Estimated by a model fitted to DFT

With surrogate r2SCAN, we obtain for migration of the Nb<sub>C</sub>–V<sub>C</sub> pair in 4H-silicon carbide (q = -2) a migration barrier of 3.9 eV.